Formula; Space group; System; Theory; Remark; Ionization potential [eV]
tetragonal MgBaTe2; I-42d, #122; (102) surface plane, from the bulk band edges; ML-r2SCAN+rVV10; -; 4.86
RbPrTe2; R-3m; (10-14) surface, from the bulk band edges; ML-r2SCAN+rVV10; 4f levels left out; 4.66
Ru2CrSi; Fm-3m; (331) surface, from the bulk band edges; ML-HSE; -; 4.35
tetragonal TcCs2Cl5F; I4mm, #107; (001) surface plane, from the bulk band edges; ML-r2SCAN+rVV10; -; 5.87
orthorhombic ZnAg2GeS4; Pmn21, #31; (010) surface plane, from the bulk band edges; ML-HSE; -; 5.99
orthorhombic NaCsGeS3; Pna21, #33; (010) surface plane, from the bulk band edges; ML-HSE; -; 5.11
monoclinic copper niobate; C2/m, #12; (20-1) surface plane, from the bulk band edges; ML-r²SCAN; -; 7.72
Ba8As5I; I-4; (100) surface, from the bulk band edges; ML-r2SCAN+rVV10; -; 3.27
triclinic InGaAg2O4; P-1, #2; (10-1) surface plane, from the bulk band edges; ML-HSE; -; 6.07
trigonal Be2MgP2; P-3m1, #164; (10-14) surface plane, from the bulk band edges; ML-r2SCAN+rVV10; -; 4.57
Zn15PdSn8O32; P-1; (001) surface, from the bulk band edges; ML-HSE; -; 6.31
tetragonal TcTi2O6; P-421m, #113; (100) surface plane, from the bulk band edges; ML-r2SCAN+U; -; 6.87
Ga2TiO5; Pnnm; (110) surface, from the bulk band edges; ML-r²SCAN; -; 8.34
Tl2U2S5; Cmce; (041) surface, from the bulk band edges; ML-r2SCAN+rVV10; -; 4.97
triclinic IrCuF6; P-1, #2; (010) surface plane, from the bulk band edges; ML-r²SCAN; -; 7.45
monoclinic C6H13O3P; P21, #4; (100) surface plane, from the bulk band edges; ML-HSE; -; 6.35
cubic FeSr2SbO6; Fm-3m, #225; (110) surface plane, from the bulk band edges; ML-r2SCAN+U; -; 6.61
monoclinic FeBF5; C2/c, #15; (001) surface plane, from the bulk band edges; ML-r2SCAN+U; -; 6.81
C14H8CuN5; C2/c; (001) surface, from the bulk band edges; ML-r2SCAN+rVV10; -; 4.68
rhombohedral CuBa2O2Br; R-3m, #166; (10-17) surface plane, from the bulk band edges; ML-HSE; -; 4.73
monoclinic C16H19BrN2O2; P21, #4; (100) surface plane, from the bulk band edges; ML-r2SCAN+rVV10; -; 5.46
orthorhombic stannous tungstate; Pnma, #62; (001) surface plane, from the bulk band edges; ML-r2SCAN+rVV10; -; 6.98
monoclinic Ga7As3O18; P2/m, #10; (11-5) surface plane, from the bulk band edges; ML-r²SCAN; -; 8.30
rhombohedral Ni2Cu3K2F15; R-3m, #166; (0001) surface plane, from the bulk band edges; ML-r2SCAN+U; -; 8.14
Mg2Hf2O7; P-1; (001) surface, from the bulk band edges; ML-HSE; -; 7.60
monoclinic InGeF7; P21, #4; (102) surface plane, from the bulk band edges; ML-HSE; -; 12.00
tetragonal Sn3Al2Ga8Mg3P16; P-42c, #112; (110) surface plane, from the bulk band edges; ML-r2SCAN+rVV10; -; 5.51
trigonal Li2CoGeS4; P3221, #154; (01-12) surface plane, from the bulk band edges; ML-r²SCAN; -; 5.89
PdP2O7; P21/c; (010) surface, from the bulk band edges; ML-HSE; -; 9.79
trigonal Mn2MgBaO6; P-31m, #162; (10-10) surface plane, from the bulk band edges; ML-r²SCAN; -; 5.67
orthorhombic BiIn2Al2Sc2YO12; Pmma, #51; (111) surface plane, from the bulk band edges; ML-HSE; -; 6.51
trigonal HfSb2Te2O3; P3121, #152; (01-13) surface plane, from the bulk band edges; ML-r2SCAN+rVV10; -; 4.62